melt-quenched amorphous Si₀.₇₃B₀.₂Ge₀.₀₇O₀.₇₆N₀.₇₆ was studied in ML-r2SCAN+rVV10 (remark: a learned potential made the glass), where its density equals 2.70 g/cm³.